Estimates, from a fitted model

# ML-estimated indentation hardness [HV]; ML-estimated average atomic volume [Å³/atom]
Mn7GeO12: 1000 10.29
CaCu3Si4O12: 1200 10.65
Zr3SiC2: 563 14.82
Cd3Cs4P10Si5: 440 26.2
Zr0.3Ta0.7: 390 19.84
Tb2InSi2: 440 21.5
Zr2IB2: 1000 16.56
Zr0.27Sc0.73Ir3 (Pm-3m, No. 221): 603 15.47
Li4Mn6ZnGe12: 527 15.56
Zn2HfBi2: 200 25.6
Na2C (P63/mmc): 170 21.1
Fe0.86Ni0.14As: 900 13.94
NAl12: 320 16.18
Mn4Ga: 556 13.27
La3In5O12: 900 14.42
CuCoNPt: 490 11.55
Er2NiC4: 1000 12.59
FeC4: 1900 8.40
NdO6: 270 14.69
Cu1.1Pt0.83Mg0.112Sc0.028Sb0.97Te2.96: 180 26.3
Ti0.8W0.2C: 3400 10.31
Ca4MgIr: 180 30.7
Ir0.93Pt0.03Ag0.0094Ba0.0006Te1.98S0.04Bi0.01: 240 23.8
Ca1.03Mn0.8148Zn0.0252Mg0.115Fe0.015C2O6: 310 11.06
Zr2BiTe: 320 24.2
Gd2Sn1.95Ti0.05O7: 1300 12.87
CrFeRuPt: 340 13.30
HfNbCrTiSiC5: 1900 11.05
PrSrEuO3 (Pnma, No. 62): 663 17.07
Zn2.99Zr0.01Sb2: 150 23.8
Sc3OB (Pm-3m, No. 221): 1100 14.79
Zr0.97Mn0.03C: 2600 13.16